Output of a DFT surrogate:

[ML-r2SCAN] triclinic Y6PdAl2 in P-1: electrical resistivity times electron MFP = 36.7 ×10⁻¹⁶ Ω m²
[ML-r2SCAN] Ti4Nb4Ru in Fmmm: electrical resistivity times electron MFP = 11.1 ×10⁻¹⁶ Ω m²
[ML-r2SCAN] tetragonal NbGe9Au2 in P4/mmm: electrical resistivity times electron MFP = 20.4 ×10⁻¹⁶ Ω m²
[ML-r2SCAN] tetragonal Sc4TiCo5 in P4/mmm: electrical resistivity times electron MFP = 16.8 ×10⁻¹⁶ Ω m²
[ML-r2SCAN] HfTi4Mn4W6 in Pm-3n: electrical resistivity times electron MFP = 15.3 ×10⁻¹⁶ Ω m²
[ML-r2SCAN+rVV10] Y9Sc3Ag4Bi8 in Pmm2: electrical resistivity times electron MFP = 34.9 ×10⁻¹⁶ Ω m²
[ML-r2SCAN] tetragonal ThNbGe in P4/nmm: electrical resistivity times electron MFP = 17.1 ×10⁻¹⁶ Ω m²
[ML-r2SCAN] orthorhombic In2HfPt3 in Cmmm: electrical resistivity times electron MFP = 19.1 ×10⁻¹⁶ Ω m²
[ML-r2SCAN+rVV10] monoclinic La4PtPTe2 in P2/m: electrical resistivity times electron MFP = 31.3 ×10⁻¹⁶ Ω m²
[ML-r2SCAN] monoclinic Mg3Sc10Zn2Pd10Ru10 in C2/m: electrical resistivity times electron MFP = 17.9 ×10⁻¹⁶ Ω m²
[ML-r2SCAN] trigonal Fe2NbN2 in P-3: electrical resistivity times electron MFP = 31.2 ×10⁻¹⁶ Ω m²
[ML-r2SCAN] tetragonal BaRhAgSn2 in I-4m2: electrical resistivity times electron MFP = 14.1 ×10⁻¹⁶ Ω m²
[ML-r2SCAN] tetragonal Sr2Pt7CuP3 in I-4m2: electrical resistivity times electron MFP = 26.6 ×10⁻¹⁶ Ω m²
[ML-r2SCAN] CaAl4 in I4/mmm: electrical resistivity times electron MFP = 19.9 ×10⁻¹⁶ Ω m²
[ML-r2SCAN] monoclinic Sc2Ti4Ga3C3 in C2/c: electrical resistivity times electron MFP = 23.0 ×10⁻¹⁶ Ω m²
[ML-r2SCAN] orthorhombic TaCoNi2 in Cmcm: electrical resistivity times electron MFP = 33.9 ×10⁻¹⁶ Ω m²
[ML-r2SCAN] tetragonal Gd8CuGe24Ir7 in I4mm: electrical resistivity times electron MFP = 29.0 ×10⁻¹⁶ Ω m²
[ML-r2SCAN] tetragonal ZrMnSb2 in P4/nmm: electrical resistivity times electron MFP = 21.9 ×10⁻¹⁶ Ω m²
[ML-r2SCAN] LiNiTe4 in C2/m: electrical resistivity times electron MFP = 19.6 ×10⁻¹⁶ Ω m²
[ML-r2SCAN] orthorhombic AgSb4Te3Pb7S5 in Cmcm: electrical resistivity times electron MFP = 83 ×10⁻¹⁶ Ω m²
[ML-r2SCAN] tetragonal La2ZnPt3Al4 in P-4m2: electrical resistivity times electron MFP = 13.3 ×10⁻¹⁶ Ω m²
[ML-r2SCAN] rhombohedral Ag21Mo10Pt5 in R3c: electrical resistivity times electron MFP = 25.3 ×10⁻¹⁶ Ω m²
[ML-r2SCAN] orthorhombic Hf3Cu5Ta6 in Pmmn: electrical resistivity times electron MFP = 17.3 ×10⁻¹⁶ Ω m²
[ML-r2SCAN] rhombohedral CuSn2SeS3 in R-3m: electrical resistivity times electron MFP = 26.6 ×10⁻¹⁶ Ω m²